A fitted model's guesses (not simulated directly)

a-(HfO2)0.81(Nb2O5)0.19 was studied in ML-r2SCAN with HSE06's shift (remark: a learned potential made the glass; this method failed a lab check), where its estimated Tauc gap equals 4.34 eV.
Rh2Ta2Ti (space group R-3m) was studied in ML-DFT (r2SCAN), where its shear modulus equals 69 GPa.
an In0.5Ga0.5As0.9375Sb0.0625/Al0.75Ga0.25As0.5625Sb0.4375 heterostructure (substrate: InP0.9375Sb0.0625(110)) was studied in ML-HSE06 + SOC (remark: this method failed a lab check), where its electron barrier from the first layer into the second equals 1.04 eV.
Within ML-DFT (r2SCAN), InSrMn2 (110) (space group Fm-3m) is found to have a work function of 3.06 eV.
HfGe2O4 (space group C2/c) was studied in ML-DFT (r2SCAN), where its electron effective mass equals 0.93 electron masses.
a-(In2O3)0.462(Al2O3)0.218(ZnO)0.168(WO3)0.151 was studied in ML-r2SCAN with HSE06's shift (remark: a learned potential made the glass; this method failed a lab check), where its estimated Tauc gap equals 3.24 eV.
the S-terminated Ti2SC (0001)–gold (001) interface was studied in ML-r2SCAN+rVV10 (remark: this method failed a lab check), where its work of separation equals 1.44 J/m².
Within ML-vdW-DF-cx, AlAgTeS (space group Cc) is found to have an estimated band gap of 1.42 eV.
LiI (space group Fm-3m) was studied in ML-DD-r2SCANH with spin-orbit coupling, where its estimated band gap equals 6.13 eV.
Within ML-DFT (r2SCAN), Sc6PO (space group P-3m1) is found to have a shear modulus of 43.3 GPa.
Ag4Hf3Po8 (space group P4332) was studied in ML-r2SCAN+rVV10, where its estimated band gap equals 0.58 eV.
aluminum phosphide (001) covered by CuAl was studied in ML-DFT (r2SCAN), where its interface energy equals 1.19 J/m².